Surrogate-model predictions

According to ML-predicted r2SCAN+rVV10, BeO (112̄0) with a TaN (101̄0) (P6̄m2) overlayer (remark: this method failed a lab check: work of separation) has a W_sep of 0.4 J m⁻². At the ML-predicted r2SCAN+rVV10 level, Sc (0001) in contact with KBr (001) (remark: this method failed a lab check: a work of adhesion's change between two substrates) shows a W_sep of 0.5 J m⁻². At the ML-predicted r2SCAN+rVV10 level, Sr₂Si (010) with a Ta₄AlC₃ (0001) overlayer (remark: this method failed a lab check: work of separation) shows a W_sep of 2.3 J m⁻². At the ML-predicted r2SCAN+rVV10 level, Ce (001) in contact with PbWO₄ (001) (remark: this method failed a lab check: a work of adhesion's change between two substrates) shows a W_sep of 1.8 J m⁻². According to ML-predicted r2SCAN+rVV10, Pmmn CuTe(001) on I41/amd Mo2N(100) has a W_sep of 1.3 J m⁻². At the ML-predicted r2SCAN+rVV10 level, AgI (111)B with an YAg (111) overlayer (remark: this method failed a lab check: work of separation) shows a W_sep of 1.8 J m⁻². At the ML-predicted r2SCAN+rVV10 level, Pm-3m YPd3(111) on P4/mmm FeNi(001) shows a W_sep of 3.2 J m⁻². At the ML-predicted r2SCAN+rVV10 level, NbIr (101) with a Ti₅Si₃ (0001) overlayer shows a W_sep of 4.3 J m⁻². According to ML-predicted r2SCAN+rVV10, KNbO₃ (100) with a PtCoO₂ (0001) overlayer (remark: this method failed a lab check: work of separation) has a W_sep of 0.8 J m⁻². At the ML-predicted r2SCAN+rVV10 level, Pm-3m ThRh3(110) on Fm-3m BaO(100) (remark: this method failed a lab check: work of separation) shows a W_sep of 1.7 J m⁻². According to ML-predicted r2SCAN+rVV10, HfS₃ (001) with a Nb₂Se₃ (101̄) overlayer (remark: this method failed a lab check: work of separation) has a W_sep of 0.3 J m⁻². According to ML-predicted r2SCAN+rVV10, Li₃Sb (110) with a Pd (100) overlayer (remark: this method failed a lab check: work of separation) has a W_sep of 2.6 J m⁻². According to ML-predicted r2SCAN+rVV10, MgAg (110) with a Ta₃B₂ (100) overlayer has a W_sep of 2.7 J m⁻². According to ML-predicted r2SCAN+rVV10, PrAlO₃ (011̄2) with a ScRh₃ (100) overlayer (remark: this method failed a lab check: work of separation) has a W_sep of 2 J m⁻². At the ML-predicted r2SCAN+rVV10 level, InOF (100) with an AgGaS₂ (110) overlayer shows a W_sep of 1.5 J m⁻². According to ML-predicted r2SCAN+rVV10, AgGaS₂ (110) with a Na₂HgO₂ (001) overlayer has a W_sep of 0.3 J m⁻². According to ML-predicted r2SCAN+rVV10, Rh(001) on B-ended VB2(0001) (aluminium diboride structure) (remark: this method has passed no lab check, and failed one on pairs that react) has a W_sep of 5.3 J m⁻². According to ML-predicted r2SCAN+rVV10, Mo₂B (101) with an AuZn (100) overlayer has a W_sep of 3.7 J m⁻². According to ML-predicted r2SCAN+rVV10, ThRh₃ (111) with a VNi₃ (112) overlayer has a W_sep of 4.3 J m⁻². At the ML-predicted r2SCAN+rVV10 level, tetragonal MoO₂ (101) with an YCu₅ (0001) overlayer shows a W_sep of 2.6 J m⁻². At the ML-predicted r2SCAN+rVV10 level, P63mc GaN(11-20) on R-3m Al4C3(0001) shows a W_sep of 1.4 J m⁻². At the ML-predicted r2SCAN+rVV10 level, NbB (010) with a Pm (0001) overlayer shows a W_sep of 3.3 J m⁻². According to ML-predicted r2SCAN+rVV10, PtTe₂ (0001) with a NdSe (100) overlayer has a W_sep of 0.9 J m⁻². According to ML-predicted r2SCAN+rVV10, ScSi (010) with a Zr₅Te₆ (112̄0) overlayer has a W_sep of 1.7 J m⁻². At the ML-predicted r2SCAN+rVV10 level, I4/mmm In(101) on I4/m Ti5Se4(110) shows a W_sep of 0.9 J m⁻². According to ML-predicted r2SCAN+rVV10, Ge (110) with a hexagonal NbN (101̄0) overlayer (remark: this method failed a lab check: work of separation) has a W_sep of 1.3 J m⁻². At the ML-predicted r2SCAN+rVV10 level, LiZn (100) with a Mo₂GaC (0001) overlayer shows a W_sep of 3.1 J m⁻². According to ML-predicted r2SCAN+rVV10, Bi₂Sn₂O₇ (110) with a CdF₂ (110) overlayer has a W_sep of 0.9 J m⁻². At the ML-predicted r2SCAN+rVV10 level, TiN (100) with a NbB₂ (0001) overlayer shows a W_sep of 3.1 J m⁻². At the ML-predicted r2SCAN+rVV10 level, Ta₆S (001) with an Ir₃Ge₇ (110) overlayer shows a W_sep of 4.8 J m⁻². At the ML-predicted r2SCAN+rVV10 level, CdCl₂ (0001) with a NaInS₂ (101̄1) overlayer shows a W_sep of 0.2 J m⁻². At the ML-predicted r2SCAN+rVV10 level, Nb₅Ge₃ (110) with an Al (111) overlayer shows a W_sep of 3.3 J m⁻².